A fitted model's guesses for possibly hypothetical materials (not calculations).

With ML-r²SCAN, we obtain for a (100)-oriented LiGaGeO4 surface (space group I-4, #82) an ionization potential (IP) of 7.60 eV.

With ML-HSE06, we obtain for a (12-2)-oriented Na2GaIO6 surface (space group P21/c, #14) (from the bulk band edges) an ionization potential (IP) of 8.24 eV.

Calculations on amorphous Y72Zr28 oxynitride with 50% N with ML-r2SCAN with HSE06's shift (remark: a learned potential made the glass; this method failed a lab check) yield a predicted E_Tauc of 3.04 eV.

Calculations on CaSc2TiC4 (space group P21/c, #14) with ML-r2SCAN+rVV10 yield a predicted band gap of 0.00 eV.